Estimates, from a fitted model

# ML-estimated enthalpy of formation from the elements [eV/atom]; ML-estimated incompressibility [GPa]; ML-estimated characteristic Debye temperature [K]; ML-estimated atomic volume [Å³ per atom]
CdKBr₃: -1.48 20.2 155 30
Co₂Na [Fd-3m, cubic]: 0.16 87 325 14.6
OsMg₂: -0.03 97 310 17.7
CuI₂ (cupric iodide): -0.23 17.6 134 32
BaSiB₂O₆: -3.08 94 521 11.4
Al2SnO4F2: -3.09 155 649 10.6
NAs₂: 0.15 38.9 294 18.4
RuV₃O₈.₅₅S₀.₄₅: -2.10 117 472 11.7
Ir₂₂W [Fd-3m, cubic]: -0.01 358 400 14.3
TaTi2Bi2PO12: -2.56 100 379 12.9
Ge₄Au: 0.05 84 230 19.1
FSi₂: -1.12 44.1 433 17.3
Ir₂Sn₂Pr₂CeO₁₃: -2.37 153 378 13.1
GaNO4 [Cmcm]: -0.92 34.3 357 12.6
GdNaRb₂Cl₆: -2.43 21.7 200 30
Gd₄As₃: -1.45 75 238 25
Zn₄Tm: -0.36 80 307 17.5
PrMn₃: -0.08 64 265 18.3
CaH2Se2 [Immm]: -0.91 20.0 204 21
AsGa₄Se₇: -0.64 34.4 223 25
ReZnCl₆: -0.98 16.9 177 25
Pd₂Se₃: -0.29 39.7 190 21
TaSb: -0.24 138 300 21
LuS₃F₁₃: -2.29 9.8 170 16.2